Output of a DFT surrogate for known or invented materials (not calculations)

We ran ML-r2SCAN shifted to the HSE06 gap on triclinic SrIn2GeO6 (P-1, No. 2) and found that its onset of direct absorption at 10 per μm is 4.8 eV.